Properties predicted by machine learning for materials that may not exist.

ML-r2SCAN run on triclinic Sr3BCNBr2 in P1 finished: rate of change of the band gap with pressure = 5 meV/GPa
ML-r²SCAN+rVV10 run on monoclinic AgBiSnS3 in P2_1/m finished: rate of change of the band gap with pressure = -16 meV/GPa